Neural-network predictions for real and hypothetical materials (not calculations)

When Ca3Ba2Sb3 [P6_3/mcm, #193] is calculated with ML-r²SCAN+rVV10, the smallest intraband plasma frequency is 0.67 eV.